# Output of a DFT surrogate for materials that may not exist

Formula & Symmetry & Case & Method & Remark & Ionization energy [eV] \\
\hline
(100) NpP4S12 surface & #88 & from the bulk band edges & ML-r²SCAN & - & 6.55 \\
(01-18) HfH2S surface & #160 & from the bulk band edges & ML-HSE06 & - & 5.03 \\
(010) SrSiGeSe5 surface & #2 & from the bulk band edges & ML-HSE06 & - & 6.15 \\
(001) FeSO3F surface & #14 & from the bulk band edges & ML-HSE06 & - & 7.39 \\
(100) BaSiO3 surface & #14 & from the bulk band edges & ML-HSE06 & - & 7.33 \\
(001) CrPO4 surface & #12 & from the bulk band edges & ML-r2SCAN+rVV10 & - & 7.72 \\
strontium silver telluride SrAg4Te3 & #123 & (001) facet, from the bulk band edges & ML-HSE06 & - & 3.19 \\
Li2V2Si2O9 & R-3 & (21-34) surface, from the bulk band edges & ML-r2SCAN+U & - & 6.27 \\
In4GeW3O16 & P212121 & (100) surface, from the bulk band edges & ML-HSE06 & - & 7.09 \\
CrTaO4 & Imma & (110) surface, from the bulk band edges & ML-HSE06 & - & 7.27 \\
Zn4B6O12Se & I-43m & (100) surface, from the bulk band edges & ML-HSE06 & - & 8.73 \\
GeB4Se7 & P-3m1 & (0001) surface, from the bulk band edges & ML-r2SCAN+rVV10 & - & 5.11 \\
(110) ordered Mg0.5Zn0.5Se surface & #31 & from the bulk band edges & ML-r²SCAN & - & 6.24 \\
calcium hafnium sulfide Ca2HfS4 & #139 & (101) facet, from the bulk band edges & ML-HSE06 & - & 5.63 \\
barium tin oxide BaSn3O4 & #190 & (20-23) facet, from the bulk band edges & ML-r²SCAN & - & 4.65 \\
LaSb3S9 & Cmcm & (001) surface, from the bulk band edges & ML-HSE06 & - & 5.71 \\
calcium bismuth tantalum oxide Ca2BiTaO6 & #148 & (10-11) facet, from the bulk band edges & ML-r²SCAN & - & 4.08 \\
barium nickel titanium oxide BaNiTi2O6 & #1 & (100) facet, from the bulk band edges & ML-HSE06 & - & 6.18 \\
(13-2) Sc4N2Se2S surface & #12 & from the bulk band edges & ML-r²SCAN & - & 5.00 \\
Sr2V2O7 & C2/m & (010) surface, from the bulk band edges & ML-r²SCAN & - & 5.42 \\
copper magnesium neodymium selenide CuMg2NdSe4 & #121 & (001) facet, from the bulk band edges & ML-HSE06 & 4f levels left out & 6.50 \\
(140) PtBaAs2O5 surface & #62 & from the bulk band edges & ML-r²SCAN & - & 5.35 \\
rubidium magnesium hydride Rb2MgH4 & #62 & (110) facet, from the bulk band edges & ML-r²SCAN & - & 5.09 \\
(100) Na5PO5 surface & #57 & from the bulk band edges & ML-r²SCAN & - & 3.77 \\